Within ML-r2SCAN with HSE06 band edges, La on Ca's site in CaMg3SiN4 [I41/a] (remark: further charges may be stable) is found to have a transition level above valence band (+1/0) of 3.48 eV.
The Sn_In defect in BiIn₃S₄ [Cc] was studied in ML-hybrid DFT (HSE06) (remark: further charges may be stable), where its transition level above valence band (+1/0) equals 1.17 eV.
The Vac_C defect in CsCSe₂OF₁₅ [Pnma] was studied in ML-DD-RSH-CAM (remark: further charges may be stable), where its transition level above valence band (+1/0) equals 3.87 eV.
The F_O defect in C₁₄H₂₀N₂O₃S [P1̄] was studied in ML-r2SCAN with HSE06 band edges (remark: further charges may be stable), where its transition level above valence band (+1/0) equals 1.55 eV.
Within ML-hybrid DFT (HSE06), interstitial H in KSn2(PO4)3 [R-3c] (remark: further charges may be stable) is found to have a transition level above valence band (+1/0) of 4.42 eV.
Within ML-DD-RSH-CAM, Sb on Zn's site in Zn2SbN3 [Cmc21] (remark: further charges may be stable) is found to have a transition level above valence band (+1/0) of 1.98 eV.
Within ML-hybrid DFT (HSE06), the Br_O defect in Na₈PbO₆ [R3̄] (remark: further charges may be stable) is found to have a transition level above valence band (+1/0) of 2.67 eV.
The Sm_Ca defect in CaCd₂As₂ [P3̄m1] was studied in ML-r2SCAN with HSE06 band edges (remark: further charges may be stable; 4f levels left out), where its transition level above valence band (+1/0) equals 1.05 eV.
Within ML-r2SCAN with HSE06 band edges, the Nb_Zr defect in Zr₃GeO₈ [I4̄2m] (remark: further charges may be stable) is found to have a transition level above valence band (+1/0) of 3.68 eV.
Within ML-hybrid DFT (HSE06), Fe on Zn's site in Zn3Fe2SiS8 [P-4] (remark: further charges may be stable) is found to have a transition level above valence band (+1/0) of 0.49 eV.
Within ML-DD-RSH-CAM, the W_Nb defect in LiNbS₃ [Pnma] (remark: further charges may be stable) is found to have a transition level above valence band (+1/0) of 0.89 eV.
Within ML-hybrid DFT (HSE06), the Zr_Y defect in yttrium orthotantalate [I4₁/a] (remark: further charges may be stable) is found to have a transition level above valence band (+1/0) of 5.09 eV.
Within ML-r2SCAN with HSE06 band edges, Cu vacancy in Cu3HfTa3O11 [C2/c] (remark: further charges may be stable) is found to have a transition level above valence band (+1/0) of 0.25 eV.
Within ML-hybrid DFT (HSE06), interstitial Cu in Sr2PtTiO6 [I4/m] (remark: further charges may be stable) is found to have a transition level above valence band (+1/0) of 2.36 eV.
The B_Al defect in Al₂Si₂O₇ [C2/c] was studied in ML-r2SCAN with HSE06 band edges (remark: further charges may be stable), where its transition level above valence band (+1/0) equals 1.41 eV.
Within ML-DD-RSH-CAM, the Vac_O defect in InZrSbO₆ [P2₁/c] (remark: further charges may be stable) is found to have a transition level above valence band (+1/0) of 3.60 eV.
Within ML-r2SCAN with HSE06 band edges, the Hᵢ defect in strontium hexahydroxozincate [P2₁/c] (remark: further charges may be stable) is found to have a transition level above valence band (+1/0) of 4.36 eV.
The Se_P defect in Ba₂In₅P₅ [Pnma] was studied in ML-hybrid DFT (HSE06) (remark: further charges may be stable), where its transition level above valence band (+1/0) equals 0.85 eV.
Within ML-hybrid DFT (HSE06), the Nᵢ defect in LaSc₂N₃ [Pbcm] (remark: further charges may be stable) is found to have a transition level above valence band (+1/0) of 0.60 eV.
Within ML-r2SCAN with HSE06 band edges, La on Hg's site in HgSc2S4 [Fd-3m] (remark: further charges may be stable) is found to have a transition level above valence band (+1/0) of 1.22 eV.
The N_O defect in BaSr₂GaO₄F [I4/mcm] was studied in ML-r2SCAN with HSE06 band edges (remark: further charges may be stable), where its transition level above valence band (+1/0) equals 1.59 eV.
Cl on Ba's site in BaSr2CaCl8 [Pmmm] was studied in ML-r2SCAN+rVV10 with HSE06 band edges (remark: further charges may be stable), where its transition level above valence band (+1/0) equals 1.51 eV.
Within ML-DD-RSH-CAM, Al vacancy in RbAc2AlS5 [I4/mcm] (remark: further charges may be stable) is found to have a transition level above valence band (+1/0) of 1.34 eV.
Within ML-DD-RSH-CAM, the O_S defect in gadolinium oxysulphide [P3̄m1] (remark: further charges may be stable) is found to have a transition level above valence band (+1/0) of 0.39 eV.
Within ML-hybrid DFT (HSE06), the Co_Li defect in K₂LiAlH₆ [R3̄m] (remark: further charges may be stable) is found to have a transition level above valence band (+1/0) of 2.38 eV.
Mn on Sn's site in ZnSnP2 [I-42d] was studied in ML-r2SCAN with HSE06 band edges (remark: further charges may be stable), where its transition level above valence band (+1/0) equals 0.16 eV.
S on Cd's site in Ba2Cd6SeS7 [C2] was studied in ML-hybrid DFT (HSE06) (remark: further charges may be stable), where its transition level above valence band (+1/0) equals 0.68 eV.
Sb vacancy in Cd2GeSiSb4 [I-4] was studied in ML-r2SCAN with HSE06 band edges (remark: further charges may be stable), where its transition level above valence band (+1/0) equals 0.10 eV.
Within ML-r2SCAN with HSE06 band edges, the Zr_Y defect in yttrium hafnate [P2₁/c] (remark: further charges may be stable) is found to have a transition level above valence band (+1/0) of 5.08 eV.
Within ML-hybrid DFT (HSE06), the S_Ge defect in Ag₂MgGeS₄ [I4̄] (remark: further charges may be stable) is found to have a transition level above valence band (+1/0) of 0.80 eV.
Within ML-hybrid DFT (HSE06), the Hᵢ defect in magnesium carbodiimide [P6₃/mmc] (remark: further charges may be stable) is found to have a transition level above valence band (+1/0) of 2.58 eV.
The Mn_Sc defect in AgScO₂ [R3̄m] was studied in ML-r2SCAN with HSE06 band edges (remark: further charges may be stable), where its transition level above valence band (+1/0) equals 1.60 eV.